Q: What does an ML model of a dielectric-dependent hybrid with spin–orbit coupling give for β-Al0.25In0.5Ga1.25O3/β-In0.25Ga1.75O3 on β-Al0.5Ga1.5O3(−201) (remark: this method failed a lab check)?
A: The Ec(second layer) - Ec(first layer) is 0.02 eV.